# Estimates from a network trained on simulations for possibly hypothetical materials (not first-principles results)

According to ML-r2SCAN+rVV10, melt-quenched amorphous (ZnO)0.536(TiO2)0.34(ZrO2)0.093(Lu2O3)0.031 (remark: a learned potential made the glass) has a ΔEf of -2.65 eV/atom.
At the ML-HSE06 level, Sr9Hf3O2 (P-1) shows an estimated energy gap of 0.00 eV.
According to ML-r2SCAN, ScZr6Co2 (F-43m) has an ωp of 1.85 eV.
At the ML-r2SCAN+rVV10 with HSE06 band edges level, rhombohedral RbSmSe2(0001) contacted by fcc platinum(111) (remark: this method failed a lab check; 4f levels left out) shows an electron barrier height of 2.51 eV.
At the ML-r2SCAN level, LuBi3Ta12O36 (C2/c, monoclinic) shows a ΔEf of -2.91 eV/atom.
At the ML-r2SCAN level, Li/Sn site exchange in Li4Sn (C2/m, monoclinic) (charge: 0) shows a formation energy of a close antisite pair of 1.55 eV.
According to ML-r2SCAN with HSE06 band edges, silicon(001) covered by NbGa3, with interfacial Ge (remark: this method failed a lab check) has an electron barrier height of 0.42 eV.
At the ML-r2SCAN+U level, Ce4MoO10 (R-3m) shows an effective mass of holes of 5.0 m_e.